| Compound | Method | Remark | Work of separation [J m⁻²] |
|---|---|---|---|
| bilayer NbNi<sub>2</sub>Te<sub>2</sub> | ML-r2SCAN+rVV10 | this method failed a lab check | 0.376 |